ScRu6P4 (P-6m2) by ML-DFT-r2SCAN → lowest plasmon 23.0 eV